# Values estimated by a neural network for known or invented materials

When Rh4AgSn6 in No. 47 is calculated with ML-r2SCAN, the shear modulus is 47.7 GPa. We ran ML-r2SCAN on Sr3Ga3Ge3Ir10Pd2 in No. 166 and found that its bulk modulus is 170 GPa. When Sr2Zn(BO3)2 in No. 12 is calculated with ML-HSE06, the electronic permittivity is 3.10. We ran ML-r2SCAN on the a-HfSiO4–crystalline Re interface (remark: a learned potential made the glass; this method failed a lab check) and found that its effective work function is 4.65 eV. We ran ML-r2SCAN on NaK2BP2O8 in No. 2 and found that its shear modulus is 26.4 GPa. We ran ML-r2SCAN on RbGa2H10N5 in No. 85 and found that its mean lattice thermal conductivity with one isotope of each element at 300 K by the Boltzmann equation in r2SCAN is 1.29 W/(m K). When the (105) surface plane of Sc4Ir3Ti in No. 139 is calculated with ML-r2SCAN, the surface energy is 1.78 J/m2. When Ca2Co2BiO6 in R-3m is calculated with ML-HSE06, the predicted band gap is 1.57 eV. When the interface between V(110) and ZnWO4(010) is calculated with ML-r2SCAN+rVV10 with HSE06 band edges, the electron barrier is 0.43 eV. We ran ML-r2SCAN on the NbAu2–BP(110) interface and found that its interface energy is 1.85 J/m². When the interface between Cd(0001) and CdF2(110) is calculated with ML-r2SCAN+rVV10 with HSE06 band edges, the electron barrier is 0.47 eV. We ran ML-HSE06 on Mg4Ge2B8O9 in No. 70 and found that its electronic permittivity is 4.44. We ran ML-r2SCAN on a learned potential's paths on Li migration by the interstitial mechanism in Li3SbO4 in C2/c (charge: 1, path: the easiest) and found that its migration barrier is 0.37 eV. When the AlPO4(10-10)/tetragonal BaTiO3(210) heterojunction is calculated with ML-r2SCAN+rVV10 with HSE06 band edges, the valence offset (film less substrate) is -3.38 eV. We ran ML-r2SCAN on the (10-1) surface plane of Cs2Ti2O5 in No. 12 and found that its ionization potential is 4.62 eV. When amorphous aluminum zinc silicon oxide (Zn/(Al+Zn+Si) = 0.32, Si/(Al+Zn+Si) = 0.19) is calculated with ML-r2SCAN+rVV10 (remark: a learned potential made the glass), the formation energy is -2.72 eV/atom.